Estimated by a model fitted to DFT

{"compound": "YB₂(101̄1)/MgAl₂C₂(0001)", "method": "ML-estimated r2SCAN+rVV10", "remark": "this method failed a lab check: work of separation", "interface separation energy [J m-2]": 1.85}
{"compound": "WC(101̄0)/ZnCl₂(010)", "method": "ML-estimated r2SCAN+rVV10", "remark": "this method failed a lab check: work of separation", "interface separation energy [J m-2]": 0.59}
{"compound": "P42/mnm GeO2(110) on F-43m CdSe(110)", "method": "ML-estimated r2SCAN+rVV10", "interface separation energy [J m-2]": 0.86}
{"compound": "Fm-3m HfN(100) on P4/mmm MnPd(001)", "method": "ML-estimated r2SCAN+rVV10", "interface separation energy [J m-2]": 2.65}
{"compound": "P63/mmc NiSb(10-10) on Pnma NdBO3(101)", "method": "ML-estimated r2SCAN+rVV10", "remark": "this method failed a lab check: work of separation", "interface separation energy [J m-2]": 0.37}
{"compound": "Sb₂Te₃(0001)/RbLaO₂(0001)", "method": "ML-estimated r2SCAN+rVV10", "interface separation energy [J m-2]": 0.31}
{"compound": "P4/nmm PbBrF(001) on F-43m GaAs(110)", "method": "ML-estimated r2SCAN+rVV10", "interface separation energy [J m-2]": 0.19}
{"compound": "P63/mmc Ru(0001) on R-3c NaNO3(0001)", "method": "ML-estimated r2SCAN+rVV10", "remark": "this method failed a lab check: work of separation", "interface separation energy [J m-2]": 0.82}
{"compound": "Pm-3n V3Ge(110) on Pm-3m Ni3Si(110)", "method": "ML-estimated r2SCAN+rVV10", "interface separation energy [J m-2]": 5.56}
{"compound": "P63/mmc MoS2(0001) on R-3m RbTbSe2(0001)", "method": "ML-estimated r2SCAN+rVV10", "interface separation energy [J m-2]": 0.29}
{"compound": "BiTi₈O₇(010)/Sb₂Se₃(100)", "method": "ML-estimated r2SCAN+rVV10", "remark": "this method failed a lab check: work of separation", "interface separation energy [J m-2]": 0.63}
{"compound": "TbHg(100)/Nb₃Ge(111)", "method": "ML-estimated r2SCAN+rVV10", "interface separation energy [J m-2]": 3.15}